Approximate values from a learned model for materials that may not exist

Formula  Theory  Remark  Estimated bandgap energy with band tails included [eV]
a-SiO2-TiO2 (molar ratio 81:19)  ML-DFT (r2SCAN)  a learned potential made the glass  3.82